Estimates from a network trained on simulations for real and hypothetical materials:

With ML-r2SCAN, we obtain for AgPtSc2 in P4/mmm an estimated band-gap energy of 0.0 eV.
Calculations on Bi6O8Se in R-3 with ML-r2SCAN yield an estimated band-gap energy of 2.3 eV.
Calculations on CeYN2Br in P21/m with ML-r2SCAN+rVV10 yield an estimated band-gap energy of 1.7 eV.
Calculations on La3P2S in Immm with ML-r2SCAN yield an estimated band-gap energy of 0.0 eV.
With ML-r2SCAN, we obtain for NiCuGa2 in Fm-3m an estimated band-gap energy of 0.0 eV.
Calculations on Al2BeLiSb3 in P63 with ML-r2SCAN yield an estimated band-gap energy of 1.1 eV.
Calculations on In4NiZn3 in I4/mmm with ML-r2SCAN+rVV10 yield an estimated band-gap energy of 0.0 eV.
Calculations on Cu3Mg2SbMo6 in R-3c with ML-r2SCAN+rVV10 yield an estimated band-gap energy of 0.0 eV.
Calculations on Cs4Zn9Te12Au3 in Pm-3n with ML-r2SCAN+rVV10 yield an estimated band-gap energy of 0.0 eV.
With ML-r2SCAN, we obtain for TiSc4Ge in P4/mmm an estimated band-gap energy of 0.0 eV.
Calculations on BiSc2I2 in R-3m with ML-rev-vdW-DF2 yield an estimated band-gap energy of 0.0 eV.
With ML-r2SCAN+rVV10, we obtain for C12H23PSe in P-1 an estimated band-gap energy of 3.6 eV.